* pseudo-hollandite Cr₅RbSe₈, temperature: 300 K: ML-r2SCAN+rVV10 median lifetime (heat carriers) 7 ps
* La3Y9NbZn12Si3 [I4mm]: ML-r²SCAN unscreened plasma energy of free electrons 1.9 eV
* Hf₇O₁₃ [P-1]: ML-r2SCAN+U shifted to the HSE06 gap estimated onset above band gap 0.16 eV
* LaRu₂(100)/niobium monoboride (001): ML-r2SCAN+rVV10 contact potential 0.3 eV
* Os₂RbKO₈ [C2/m]: ML-r2SCAN+rVV10 magnetisation 0.08 T
* RbCaH2I [P4/mmm]: ML-r²SCAN distance to the next valence band 0.30 eV
* monoclinic zinc chloride: ML-r2SCAN shifted to the HSE06 gap onset of direct absorption at 1 per μm 5.6 eV
* Hf₆V₁₀N [P-31m]: ML-r²SCAN (remark: probably metallic, and in good metals electrons carry most of the heat) minimum lattice thermal conductivity 0.78 W/(m K)
* LiK₃Sb₁₂O₃₂ [Cmmm]: ML-HSE estimated band gap with spin-orbit coupling 3.1 eV
* Hf₂AgSc [C2]: ML-r²SCAN resistivity times mean free path along worst axis 29 ×10⁻¹⁶ Ω m²
* Ti₆Mg₂GeN₆O₇ [Pmn2₁], Mg_Ge defect: ML-r2SCAN with HSE06 band edges (remark: further charges may be stable) transition level below conduction band (0/-1) 2.1 eV
* Sc3Ta4Ge4 [Immm]: ML-r²SCAN daylight through a 10 nm film 23 %
* Y3Ni2Si4 [C2/m]: ML-r²SCAN elastic constant (C44) 70 GPa
* La3Mg2Zn2P4 [Immm]: ML-r²SCAN least unscreened plasma energy over polarisations 1.7 eV
* Ta₃GdO₉ [C2/m]: ML-HSE electronic polarisability 21 Å³ per formula unit
* Hf₃Ir₂Ba [Cmcm]: ML-r²SCAN states at the Fermi level 0.69 per eV per atom